Learned estimates of DFT results for real and hypothetical materials (not first-principles results).

When P2PdZn6 in P-3m1 is calculated with ML-DFT (r2SCAN), the unscreened Drude plasma energy is 4.25 eV.

When Al4Au3MgLa2 in P-4m2 is calculated with ML-DFT (r2SCAN), the unscreened Drude plasma energy is 4.57 eV.

When SrAg2Sb2 in P4/nmm is calculated with ML-r2SCAN+rVV10, the unscreened Drude plasma energy is 4.43 eV.

When GaPd2Li in I4/mmm is calculated with ML-DFT (r2SCAN), the unscreened Drude plasma energy is 6.92 eV.

We ran ML-r2SCAN+rVV10 on Co4InSc12Te5 in P-6m2 and found that its unscreened Drude plasma energy is 1.54 eV.

We ran ML-DFT (r2SCAN) on Sr2Nb2As2WAu6 in Pm and found that its unscreened Drude plasma energy is 2.73 eV.

When PdMoZr2 in Fm-3m is calculated with ML-DFT (r2SCAN), the unscreened Drude plasma energy is 3.81 eV.

When MoSc4N5 in R-3m is calculated with ML-DFT (r2SCAN), the unscreened Drude plasma energy is 2.00 eV.